Rough figures, taken from calculations and perturbed at random

## monoclinic HfO2, single Li interstitial paired with the In_Hf substitutional defect at nearest-neighbour distance
approximate HSE06 results
transition level for +1/0 relative to the VBM: 0.03 eV

## Hf0.5Zr0.5O2 in hafnia's polar orthorhombic form, with Hf and Zr in alternate (001) planes, nitrogen at an oxygen site
approximate HSE06 results
energy of the +3/+2 transition above the valence band top: 1.62 eV

## α-Al2O3, nearest-neighbor pair of an O vacancy and a vacancy on the O site
approximate HSE06 results
ε(+4/+2) − E_V: 2.8 eV